Crystal & Functional & Remark & Young's modulus [GPa] \\
\hline
glassy Zn$_{0.37}$Si$_{0.34}$Sn$_{0.29}$O$_{x}$ & ML-r2SCAN+rVV10 & a learned potential made the glass & 91 \\
glassy Ge–As–Se (41 at.% Ge, 28 at.% As and 31 at.% Se) & ML-r2SCAN+rVV10 & a learned potential made the glass & 36.4 \\
a-Fe–Co–Mg–Nb (52 at.% Fe, 25 at.% Co, 12 at.% Mg and 11 at.% Nb) & ML-DFT-r2SCAN & a learned potential made the glass; the modulus is about 15% above a fully relaxed glass's & 126 \\
glassy Ge–As–Te–Se (44 at.% Ge, 26 at.% As, 23 at.% Te and 7 at.% Se) & ML-r2SCAN+rVV10 & a learned potential made the glass & 35.7 \\
glassy Si$_{0.65}$Zr$_{0.22}$B$_{0.13}$O$_{x}$ & ML-r2SCAN+rVV10 & a learned potential made the glass & 62 \\
glassy P$_{0.67}$Ga$_{0.33}$O$_{x}$ & ML-r2SCAN+rVV10 & a learned potential made the glass & 55 \\
amorphous As19Ga17Se55Te9 & ML-r2SCAN+rVV10 & a learned potential made the glass & 21.1 \\
glassy Ge–Se–S (22 at.% Ge, 18 at.% Se and 60 at.% S) & ML-r2SCAN+rVV10 & a learned potential made the glass & 12.0 \\
glassy ZnPbO$_{x}$ (Zn:Pb = 51:49) & ML-r2SCAN+rVV10 & a learned potential made the glass & 41.5 \\
glassy Si-Y-Al-O-N (cation ratio Si:Y:Al = 45:38:17, N/(N+O) = 0.32) & ML-r2SCAN+rVV10 & a learned potential made the glass & 125 \\
glassy Ge–P–Te–S (20 at.% Ge, 4 at.% P, 44 at.% Te and 32 at.% S) & ML-r2SCAN+rVV10 & a learned potential made the glass & 18.1 \\
amorphous P60Zr40 oxide & ML-r2SCAN+rVV10 & a learned potential made the glass & 68 \\